Surrogate-model predictions

ML-predicted r2SCAN+rVV10 gives the orthorhombic Rb$_2$Se$_3$(110)/triclinic Mg$_2$V$_2$O$_7$(001) interface a separation work of 0.58 J/m².
ML-predicted r2SCAN+rVV10 predicts that the tetragonal BaNb$_7$O$_9$(001)/orthorhombic BiCuS$_2$(001) interface (remark: this method failed a lab check: work of separation) has a separation work of 0.98 J/m².
ML-predicted r2SCAN+rVV10 predicts that the FeB-type TiSi(110)–Ca(111) interface (remark: this method has passed no lab check, and failed one on pairs that react) has an ideal work of separation (W$_{sep}$) of 1.85 J/m².
ML-predicted r2SCAN+rVV10 gives the cubic Cu(100)/rhombohedral RbErO$_2$(0001) interface (remark: this method failed a lab check: work of separation) a separation work of 0.39 J/m².
ML-predicted r2SCAN+rVV10 gives the cubic LiBr(100)/cubic ZnSe(100) interface a separation work of 0.54 J/m².
ML-predicted r2SCAN+rVV10 gives the cubic GaP(100)/cubic Mg$_2$Si(111) interface a separation work of 1.35 J/m².
ML-predicted r2SCAN+rVV10 predicts that Fm-3m Rb2O(111) on I222 Ag2BaSnS4(100) has a separation work of 0.34 J/m².
ML-predicted r2SCAN+rVV10 predicts that P21/c SrBiO3(010) on R3m GeTe(11-20) has a separation work of 1.45 J/m².